Estimates for ideal, clean interfaces

Formula & Method & Remark & Work of separation [J/m²] \\
\hline
Ta$_3$B$_2$(100) on a Sc$_3$InN(110) substrate & ML-estimated r2SCAN+rVV10 & - & 3.3 \\
Fm-3m Ag(100) on Fm-3m CaTe(100) & ML-estimated r2SCAN+rVV10 & this method failed a lab check: work of separation & 0.8 \\
Zr$_5$Al$_3$C(10-10) on a zinc telluride (100) substrate & ML-estimated r2SCAN+rVV10 & this method failed a lab check: work of separation & 1.5 \\
molybdenum digermanide (001) on a copper(100) substrate & ML-estimated r2SCAN+rVV10 & - & 3 \\
zirconium(10-10) on a platinum ditelluride (0001) substrate & ML-estimated r2SCAN+rVV10 & - & 2.5 \\
scandium dodecaboride (110) on a copper aluminum disulfide (110) substrate & ML-estimated r2SCAN+rVV10 & this method failed a lab check: work of separation & 2 \\
platinum(100) on a CoGa$_3$(111) substrate & ML-estimated r2SCAN+rVV10 & - & 4.3 \\
film of tin(100) on iridium monosilicide (011) (MnP type) & ML-estimated r2SCAN+rVV10 & this method has passed no lab check, and failed one on pairs that react & 1.8 \\
tin(110) on a HfRu(111) substrate & ML-estimated r2SCAN+rVV10 & - & 3.9 \\
thallium bismuth telluride (0001) on a CaMg$_2$Bi$_2$(0001) substrate & ML-estimated r2SCAN+rVV10 & - & 0.6 \\
Nb$_2$Se$_3$(10-1) on a germanium selenide (100) substrate & ML-estimated r2SCAN+rVV10 & this method failed a lab check: work of separation & 0.3 \\
hafnium monosilicide (210) on a tantalum nitride (11-20) (P-6m2) substrate & ML-estimated r2SCAN+rVV10 & - & 3.3 \\
P-6m2 ZrTe(10-11) on Pmc21 ScAlN2(100) [wurtzite (11-20)] & ML-estimated r2SCAN+rVV10 & this method failed a lab check: work of separation & 1.9 \\
yttrium monosilicide (010) on a Zr$_5$Al$_3$C(10-10) substrate & ML-estimated r2SCAN+rVV10 & - & 2 \\
P63/mmc Ti2InN(0001) on Pm-3m ZrRh3(100) & ML-estimated r2SCAN+rVV10 & - & 5.8 \\
F-43m InAs(100) on F-43m AlSb(100) & ML-estimated r2SCAN+rVV10 & - & 2 \\
I4/mcm Ir3Si(001) on Im-3m V(110) & ML-estimated r2SCAN+rVV10 & - & 6.6 \\
Ta$_3$B$_2$(111) on a platinum ditelluride (0001) substrate & ML-estimated r2SCAN+rVV10 & - & 2.1 \\
tellurium(10-10) on a platinum diarsenide (100) substrate & ML-estimated r2SCAN+rVV10 & - & 0.9 \\
palladium(110) on an argon(111) substrate & ML-estimated r2SCAN+rVV10 & this method failed a lab check: work of separation & 0.2 \\
film of lanthanum(001) on Sr-terminated strontium hafnate (010) (orthorhombic perovskite type) & ML-estimated r2SCAN+rVV10 & this method failed a lab check: a work of adhesion's change between two substrates & 1.2 \\
dinickel boride (101) on a molybdenum monocarbide (10-10) substrate & ML-estimated r2SCAN+rVV10 & - & 4.5 \\
ytterbium(111) on a barium sulfide (100) substrate & ML-estimated r2SCAN+rVV10 & this method failed a lab check: work of separation & 0.8 \\
indium nitride (11-20) on a BaMg$_2$P$_2$(10-11) substrate & ML-estimated r2SCAN+rVV10 & - & 1.4 \\